ML-r2SCAN with hybrid band edges predicts that amorphous Ca2P2O7 on GaN (remark: a learned potential made the glass; this method failed a lab check) has an electron barrier of 3.51 eV.
ML-DFT-r2SCAN gives Th2NiC (Cmcm) a resistivity at 300 K of 43.0 μΩ cm.
ML-r2SCAN+rVV10 gives the Pd(111)–N-terminated Ta2N(−12−11) interface (remark: this method failed a lab check) a work of separation of 3.90 J/m².
ML-DFT-HSE06 predicts that CoMn2Sn (Pmn21, orthorhombic) has a formation energy of -0.05 eV per atom.
an ML model of the study of a defect (r2SCAN, against HSE06's band edges) gives gallium-site magnesium (MgGa) in Ag2Ga2S3Se (C2, monoclinic) (remark: further charges may be stable) a defect's formation energy in mid-gap, under the growth that favours it of 0.43 eV.
ML-r2SCAN+rVV10 predicts that CsP2S6SbTe (C2, monoclinic) has a mean electron effective mass of 1.33 electron masses.
ML-DFT-r2SCAN gives orthorhombic inverse perovskite OSiSr3 (T = 300 K) an isotopically pure lattice thermal conductivity of 2.41 W/(m K).
ML-DFT-r2SCAN gives AgInMnSn4 (Amm2, orthorhombic) a plasma frequency of 4.35 eV.
ML-r2SCAN+rVV10 predicts that the (100) face of gallium bismuthide (GaBi) (P4/nmm, tetragonal) has a work function of 4.20 eV.
ML-r2SCAN+rVV10 with HSE06 band edges gives SiC(110) [F-43m] covered by orthorhombic Pb3O4(100) a valence offset (film less substrate) of -0.01 eV.
ML-r2SCAN+rVV10 predicts that amorphous In–Al–Se (41 at.% In, 30 at.% Al and 29 at.% Se) (remark: a learned potential made the glass) has a Young's modulus of 47.7 GPa.
ML-DFT-r2SCAN gives GaIr2Ni (P4/mmm, tetragonal) a formation energy of -0.21 eV per atom.
ML-DFT-r2SCAN gives sulfur trioxide (SO3) (P212121, orthorhombic) (T = 300 K) an isotopically pure lattice thermal conductivity of 1.98 W/(m K).
ML-r2SCAN+rVV10 with HSE06 band edges gives Pm-3m ZrRu(110) on P63mc GaN(10-10) (remark: this method failed a lab check) an electron barrier of 1.02 eV.
ML-DFT-r2SCAN gives Hf3Ru4Y (R-3m, rhombohedral) a plasma frequency of 4.88 eV.
ML-DFT-r2SCAN gives a TiAl/Ge(001) Schottky contact an interface energy of 0.44 J/m².
ML-HSE06 + SOC predicts that the HgxMg1−xS (x = 0.5)/Hg0.375Zn0.125Mg0.5S interface, coherently strained to (110)-oriented GaAs (remark: this method failed a lab check) has a hole barrier from the first layer into the second of 0.13 eV.
ML-r2SCAN+rVV10 gives Ni2Rb2Te4U (P-1, triclinic) a mean lattice thermal conductivity with one isotope of each element at 300 K by the Boltzmann equation in r2SCAN of 0.76 W/(m K).
ML-r2SCAN with HSE06 band edges gives a VRh3/GaSb(001) Schottky contact (remark: this method failed a lab check) an electron barrier of 0.50 eV.
ML-DFT-r2SCAN gives the Ir–In antisite pair in InIr (Pmma, orthorhombic) (charge: 0) an energy to exchange two nearby atoms of 2.03 eV.
an ML model of a dielectric-dependent hybrid + SOC gives the SrSnO3/KTaO3 interface, coherently strained to (001)-oriented Sr0.5Pb0.5SnO3 (remark: this method failed a lab check) an electron barrier from the first layer into the second of -0.08 eV.
ML-r2SCAN+rVV10 with HSE06 band edges gives rhombohedral La4Ti3O12(0001) contacted by C49 ZrSi2(010) (remark: this method failed a lab check) an electron barrier of 0.38 eV.
ML-r2SCAN+rVV10 gives AgCsS3Ti (P21/m, monoclinic) a shear modulus of 17.9 GPa.
ML-DFT-r2SCAN gives a NiTl gate electrode on amorphous HfO2, with 2 interfacial O atoms per nm² (remark: a learned potential made the glass) a unrelaxed work of separation of 1.11 J/m².
ML-r2SCAN with HSE06 band edges predicts that hydrogen in an interstitial position (H_{i}) in silver indium oxide (AgInO2) (R-3m, rhombohedral) (remark: further charges may be stable) has a transition level above valence band (+1/0) of 1.55 eV.
ML-r2SCAN+rVV10 with HSE06 band edges predicts that Cd(0001) on SiO2(0001) (quartz structure) has an electron barrier of 1.91 eV.
ML-HSE06 + SOC predicts that the AlP1−xSbx (x = 0.4375)/Zn0.4375Mg0.5625S0.6875Te0.3125 interface, coherently strained to (001)-oriented InP (remark: this method failed a lab check) has an electron barrier from the first layer into the second of 0.21 eV.
ML-DFT-r2SCAN gives the (10-1) surface of La3Nb3N8 (P21/c) an ionization potential of 4.09 eV.
ML-DFT-r2SCAN gives As13Sb6SrZn9 (Cm, monoclinic) a bulk modulus of 54 GPa.
ML-r2SCAN and HSE06 gives Gd2InNaO4 (P21/c, monoclinic) an electronic permittivity of 4.88.
ML-r2SCAN+U gives MgNbNiO6 (C2/c, monoclinic) a shear modulus of 68 GPa.
ML-DFT-r2SCAN predicts that amorphous ZnGaSnOx (Zn:Ga:Sn = 44:29:27) (remark: a learned potential made the glass) has a static dielectric constant of 13.5.